formula & symmetry & case & functional & ionization energy [eV] \\
\hline
Cs4LiZnAs3O11 & I-4m2 & (110) surface, from the bulk band edges & ML-r²SCAN & 5.8 \\
(0001) Ba3(AsO4)2 surface & R-3m & from the bulk band edges & ML-r²SCAN & 4.9 \\
(10-1) CeScSe3 surface & P21/m & from the bulk band edges & ML-HSE & 5.5 \\
(061) CuInZrSe3 surface & Cmcm & from the bulk band edges & ML-HSE & 5.1 \\